A fitted model's guesses for known or invented materials (not simulated directly):

Compound, Theory, Remark, Young's modulus [GPa]
a-Ti30Te39S31 (at.%), ML-r2SCAN+rVV10, a learned potential made the glass, 33
a-(TiO2)0.73(ZrO2)0.27, ML-r2SCAN+rVV10, a learned potential made the glass, 129
amorphous Zr72Ni28 oxide, ML-r2SCAN+rVV10, a learned potential made the glass, 135
a-(TiO2)0.555(BaO)0.398(Nb2O5)0.047, ML-r2SCAN+rVV10, a learned potential made the glass, 66
a-La0.42Hf0.38Sc0.2O0.991N0.466, ML-r2SCAN+rVV10, a learned potential made the glass, 106
amorphous Ge25Si40Sb8Se27, ML-r2SCAN+rVV10, a learned potential made the glass, 57
a-Si0.77La0.23O0.403N0.988, ML-r2SCAN+rVV10, a learned potential made the glass, 147
a-Y7B71P22 (at.%), ML-DFT-r2SCAN, a learned potential made the glass; the modulus is about 15% above a fully relaxed glass's, 161
amorphous Zr53Bi47 oxide, ML-r2SCAN+rVV10, a learned potential made the glass, 80
amorphous In28Ge23Te49, ML-r2SCAN+rVV10, a learned potential made the glass, 31
a-(TiO2)0.507(Bi2O3)0.246(Ta2O5)0.246, ML-r2SCAN+rVV10, a learned potential made the glass, 81
a-Zr0.59Si0.26Na0.08Hf0.07O1.102N0.519, ML-r2SCAN+rVV10, a learned potential made the glass, 128
amorphous Ge17Te56Se27, ML-r2SCAN+rVV10, a learned potential made the glass, 17
a-In8Ge47Te18Se27 (at.%), ML-r2SCAN+rVV10, a learned potential made the glass, 35
Co65B23P12 amorphous alloy (at.%), ML-DFT-r2SCAN, a learned potential made the glass; the modulus is about 15% above a fully relaxed glass's, 191
a-(ZrO2)0.795(Y2O3)0.205, ML-r2SCAN+rVV10, a learned potential made the glass, 132
amorphous Nb52Zr34La14 oxide, ML-r2SCAN+rVV10, a learned potential made the glass, 93
a-(CaO)0.684(B2O3)0.178(La2O3)0.138, ML-r2SCAN+rVV10, a learned potential made the glass, 70
"a-P70H30 (at.%, ρ = 1.760 g/cm³)", ML-r2SCAN+rVV10, a learned potential made the glass, 31
amorphous Si58Ti35Al7 oxide, ML-r2SCAN+rVV10, a learned potential made the glass, 69
amorphous Si56Ni24Al20 oxynitride with 18% N, ML-r2SCAN+rVV10, a learned potential made the glass, 107
a-(SnO2)0.74(In2O3)0.105(SiO2)0.155, ML-r2SCAN+rVV10, a learned potential made the glass, 114
a-(La2O3)0.77(TiO2)0.23, ML-r2SCAN+rVV10, a learned potential made the glass, 81
a-(ZnO)0.68(WO3)0.32, ML-r2SCAN+rVV10, a learned potential made the glass, 59
amorphous In44Sn40Ge11Al5 oxide, ML-r2SCAN+rVV10, a learned potential made the glass, 114
a-(HfO2)0.758(Sc2O3)0.242, ML-r2SCAN+rVV10, a learned potential made the glass, 146
a-Ag59Ge6Te35 (at.%), ML-r2SCAN+rVV10, a learned potential made the glass, 39
a-Ge2Si24Se9S65 (at.%), ML-r2SCAN+rVV10, a learned potential made the glass, 11
a-(Ta2O5)0.754(GeO2)0.246, ML-r2SCAN+rVV10, a learned potential made the glass, 89
a-Si0.7Sr0.3O1.258N0.295, ML-r2SCAN+rVV10, a learned potential made the glass, 79
a-(La2O3)0.6(ZrO2)0.208(SiO2)0.192, ML-r2SCAN+rVV10, a learned potential made the glass, 84
a-Ga18Se32S50 (at.%), ML-r2SCAN+rVV10, a learned potential made the glass, 18